A fitted model's guesses (not simulated directly).

Q: What does ML-r²SCAN with HSE06 band edges give for interstitial H in Zn2SeS (space group P-4m2) (in the growth that favours it most) (remark: further charges may be stable)?
A: The formation energy with Fermi level at valence band top (charge +1) is 0.56 eV.

Task: estimate the ML-r²SCAN result for Ni$_{2}$MgB$_{6}$O$_{12}$ (space group No. 148) (at T = 300 K).
Answer: frequency below which heat is carried (90%) 211 cm-1